At the ML-HSE06 + spin-orbit coupling level, the Al0.75Ga0.25As/AlAs interface, strained to GaAs (110) (remark: this method failed a lab check) shows an electron barrier from the first layer into the second of -0.14 eV. According to ML-HSE06 + spin-orbit coupling, the Al0.4375Ga0.5625As0.8125Sb0.1875/Hg0.3125Zn0.6875S0.5Se0.125Te0.375 interface, strained to InP (001) (remark: this method failed a lab check) has an electron barrier from the first layer into the second of -0.50 eV. According to ML-HSE06 + spin-orbit coupling, the Cd0.1875Mg0.8125Te/CdTe interface, strained to AlSb (110) (remark: this method failed a lab check) has an electron barrier from the first layer into the second of -0.67 eV. According to ML-HSE06 + spin-orbit coupling, the InAs/AlAs0.1875P0.25Sb0.5625 interface, strained to InP (110) (remark: this method failed a lab check) has an electron barrier from the first layer into the second of 0.89 eV.